Surrogate-model predictions.

[ML-r2SCAN meta-GGA] Zn4P6ON12 (I-43m): slope of Eg versus pressure = 29 meV/GPa
[ML-r2SCAN+rVV10] thallium(I) hexafluorosilicate (Fmmm): slope of Eg versus pressure = -140 meV/GPa
[ML-r2SCAN meta-GGA] barium calcium fluoride (BaCa2F6) (C2/m): slope of Eg versus pressure = 51 meV/GPa
[ML-r2SCAN+rVV10] scandium sesquisulfide (Imm2): slope of Eg versus pressure = -50 meV/GPa
[ML-r2SCAN+U] ErMnCr2In2O10 (P21/m) (remark: 4f levels left out): slope of Eg versus pressure = 2 meV/GPa
[ML-r2SCAN meta-GGA] Pb2YSbO6 (P21/c): slope of Eg versus pressure = 5 meV/GPa
[ML-r2SCAN meta-GGA] Rb2Sr2(CI3)3 (I213): slope of Eg versus pressure = -83 meV/GPa
[ML-r2SCAN meta-GGA] RuTeO4 (P62): slope of Eg versus pressure = -6 meV/GPa
[ML-r2SCAN+rVV10] C9H16BrCuNO8 (P-1): slope of Eg versus pressure = -10 meV/GPa
[ML-r2SCAN meta-GGA] silver tantalum oxide (Ag2Ta4O11) (Cc): slope of Eg versus pressure = 1 meV/GPa
[ML-r2SCAN+rVV10] cadmium beryllium telluride (Cd3BeTe4) (P-43m): slope of Eg versus pressure = 80 meV/GPa
[ML-r2SCAN+rVV10] barium magnesium selenide (Ba2MgSe3) (Immm): slope of Eg versus pressure = -47 meV/GPa